| formula | space group | case | method | remark | result |
|---|---|---|---|---|---|
| MgCd₃(211) slab | Fm-3m | - | ML-GGA-PBEsol | - | work function Φ 4.02 eV |
| BeSiN2 | Pna21 | interstitial Na | an ML model of the study of a defect (r²SCAN, against HSE06's band edges, with one trapped carrier's self-interaction removed) | further charges may be stable | defect formation energy (DFE) with EF at the center of the band gap, under defect-favoring growth conditions 5.92 eV |
| SrCaMn(PO₄)₂ | P-1 | - | ML-r²SCAN+U and HSE06 | - | high-frequency dielectric constant ε∞ 2.75 |
| glassy silicon yttrium scandium aluminum oxide (Y/(Si+Y+Sc+Al) = 0.32, Sc/(Si+Y+Sc+Al) = 0.18, Al/(Si+Y+Sc+Al) = 0.15) | - | - | ML-HSE | a learned potential made the glass | estimated gap with tail states 5.62 eV |
| cubic FeCo(110)/monoclinic HfO₂(11-1) stack | - | - | ML-r²SCAN+rVV10 with HSE06 band edges | this method failed a lab check | n-type barrier height 1.93 eV |
| Ga₂Ge₄O₁₁ | P-1 | - | ML-GW (G0W0@r²SCAN) | - | estimated energy gap 5.35 eV |
| Bi2Se2O | R-3m | at 300 K | ML-r²SCAN+rVV10 | - | kL (no isotope scattering) 2.34 W/mK |
| C14H21NO3 | P21 | - | ML-r²SCAN | - | modulus of rigidity (G) 5.0 GPa |
| K₂SnAg | Cmcm | - | ML-r²SCAN | - | estimated energy gap 0.00 eV |
| ZnHgSe₂ | R3m | - | ML-GW (G0W0@HSE06) | - | estimated energy gap 0.97 eV |
| Mn3PbC | Cmcm | Pb and Mn on each other's sites, charge: 0 | ML-r²SCAN | - | formation energy of a close antisite pair 2.44 eV |
| Bi₂ScIrO₈(111) slab | Cmmm | - | ML-r²SCAN | - | γ_surf 0.66 J/m2 |
| Ba-doped W at 700 K | - | - | ML-r²SCAN | - | free energy of solute segregation to grain boundaries -3.07 eV |
| ZrN/Si(111) | - | - | ML-r²SCAN with HSE06 band edges | this method failed a lab check | n-type barrier height 0.45 eV |
| glassy indium aluminum silicon tin oxide (Al/(In+Al+Si+Sn) = 0.14, Si/(In+Al+Si+Sn) = 0.1, Sn/(In+Al+Si+Sn) = 0.08) | - | - | ML-r²SCAN | a learned potential made the glass | DC dielectric constant 13.8 |
| ThC₂N₂S₂ bilayer | - | - | ML-r²SCAN+rVV10 | this method failed a lab check | work of separation 0.290 J/m2 |